Surrogate-model predictions

| compound | theory | remark | result |
|---|---|---|---|
| P6/mmm LaGa2(0001)/Fm-3m Ir(111) interface | ML-r2SCAN+rVV10 | - | separation work 4.04 J m-2 |
| R-3m Ti5Al2C3(0001)/Fm-3m CaF2(111) interface | ML-r2SCAN+rVV10 | this method failed a lab check: work of separation | separation work 0.84 J m-2 |
| Fd-3m LaRu2(100)/Pm-3m ZrRu(110) interface | ML-r2SCAN+rVV10 | - | separation work 3.63 J m-2 |
| P63/mmc CrSb(10-10) on P4/mmm MnIr(110) | ML-r2SCAN+rVV10 | - | separation work 2.9 J m-2 |
| Pm-3m PdCu3(110)/P6_3/mmc AgCoO2(10-10) interface | ML-r2SCAN+rVV10 | this method failed a lab check: work of separation | separation work 1.68 J m-2 |
| Pm-3m LuMg(100) on P4/nmm ThOTe(001) | ML-r2SCAN+rVV10 | this method failed a lab check: work of separation | separation work 1.36 J m-2 |
| P63/m Nb3S4(10-10) on Fm-3m Co2MnSi(110) | ML-r2SCAN+rVV10 | - | separation work 1.89 J m-2 |
| I4/mcm Hf2Ge(101) on Fm-3m Na2Te(110) | ML-r2SCAN+rVV10 | this method failed a lab check: work of separation | separation work 0.78 J m-2 |
| Cmcm Zr3AlN(001)/I-42m Cu2CdSiTe4(103) interface | ML-r2SCAN+rVV10 | this method failed a lab check: work of separation | separation work 2.18 J m-2 |
| P6/mmm SrPd5(10-10) on P63/mmc Ta2AlC(0001) | ML-r2SCAN+rVV10 | - | separation work 5 J m-2 |
| P6_3/mmc Hf(0001)/P-31m PbSb2O6(11-20) interface | ML-r2SCAN+rVV10 | this method failed a lab check: work of separation | separation work 5.31 J m-2 |
| Fd-3m LiGa(110)/I-42d CuAlTe2(110) interface | ML-r2SCAN+rVV10 | this method failed a lab check: work of separation | separation work 1.16 J m-2 |
| P63/mmc AuSn(0001) on Cmcm V2B3(111) | ML-r2SCAN+rVV10 | - | separation work 2.48 J m-2 |
| Pnma Ni2Si(100) on P3m1 CuScS2(11-20) | ML-r2SCAN+rVV10 | this method failed a lab check: work of separation | separation work 1.67 J m-2 |
| Fd-3m Ti2C(100)/Fm-3m HfN(100) interface | ML-r2SCAN+rVV10 | - | separation work 4.52 J m-2 |
| I4/mcm Ta2Si(101)/R-3m Sr2NI(10-14) interface | ML-r2SCAN+rVV10 | this method failed a lab check: work of separation | separation work 1.41 J m-2 |
| Sr(001) coating on Mg-terminated MgB2(0001) | ML-r2SCAN+rVV10 | this method has passed no lab check, and failed one on pairs that react | ideal work of separation (W_sep) 0.99 J m-2 |
| P4/mmm MnIr(112)/I4/mcm W2B(001) interface | ML-r2SCAN+rVV10 | - | separation work 5.14 J m-2 |
| Fm-3m PaN(111)/Cmcm TiSi2(010) interface | ML-r2SCAN+rVV10 | - | separation work 3.78 J m-2 |
| Cu3Au(111) on Ta2O5(110) (B-type pentoxide structure) | ML-r2SCAN+rVV10 | this method failed a lab check: a work of adhesion's change between two substrates | ideal work of separation (W_sep) 1 J m-2 |
| P6/mmm TaB2(0001)/F-43m GaAs(111)A interface | ML-r2SCAN+rVV10 | this method failed a lab check: work of separation | separation work 2.91 J m-2 |
| Re(0001) coating on TaN-terminated ε-TaN-type TaN(0001) | ML-r2SCAN+rVV10 | this method has passed no lab check, and failed one on pairs that react | ideal work of separation (W_sep) 3.42 J m-2 |
| P63/mmc Nd(0001) on P-3m1 PtTe2(0001) | ML-r2SCAN+rVV10 | - | separation work 1.83 J m-2 |
| P4/mmm NbIr(100)/P6_3/mmc Tm(10-11) interface | ML-r2SCAN+rVV10 | - | separation work 4.37 J m-2 |